Task: estimate the ML-HSE06 result for the (10-1) surface of La2CaSnO6 (P21/c) (from the bulk band edges).
Answer: ionization energy 6.62 eV